amorphous SiO2/HfO2 with an oxide layer of 75% Mg and 25% Eu by ML-r2SCAN (remark: a learned potential made the glass; this method failed a lab check; the HfO2 is largely crystalline) → threshold voltage shift -0.367 V
amorphous SiO2/HfO2 with an oxide layer of 75% Zr and 25% Tc by ML-r2SCAN (remark: a learned potential made the glass; this method failed a lab check; the HfO2 is largely crystalline) → threshold voltage shift -0.213 V
amorphous SiO2/HfO2 interface modified by an oxide layer of 75 at.% Ti and 25 at.% Pb on a cation basis by ML-r2SCAN (remark: a learned potential made the glass; this method failed a lab check; the HfO2 is largely crystalline) → threshold voltage shift -0.296 V
amorphous SiO2/HfO2 interface modified by an oxide layer of 50 at.% Ra and 50 at.% W on a cation basis by ML-r2SCAN (remark: a learned potential made the glass; this method failed a lab check; the HfO2 is largely crystalline) → threshold voltage shift -0.810 V
amorphous SiO2/HfO2 interface modified by an oxide layer of 75 at.% Gd and 25 at.% Te on a cation basis by ML-r2SCAN (remark: a learned potential made the glass; this method failed a lab check; the HfO2 is largely crystalline) → threshold voltage shift -0.466 V
amorphous SiO2/HfO2 interface modified by an oxide layer of 75 at.% Tb and 25 at.% P on a cation basis by ML-r2SCAN (remark: a learned potential made the glass; this method failed a lab check; the HfO2 is largely crystalline) → threshold voltage shift -0.359 V
amorphous SiO2/HfO2 with an oxide layer of 50% Be and 50% Sr by ML-r2SCAN (remark: a learned potential made the glass; this method failed a lab check; the HfO2 is largely crystalline) → threshold voltage shift -0.661 V
amorphous SiO2/HfO2 interface modified by an oxide layer of 50 at.% La and 50 at.% Ta on a cation basis by ML-r2SCAN (remark: a learned potential made the glass; this method failed a lab check; the HfO2 is largely crystalline) → threshold voltage shift -0.363 V